Approximate values from a learned model (not simulated directly)

[ML-r²SCAN with HSE06's shift] amorphous Ta15W18Se67 (remark: a learned potential made the glass; this method failed a lab check): predicted Tauc-plot optical bandgap = 1.9 eV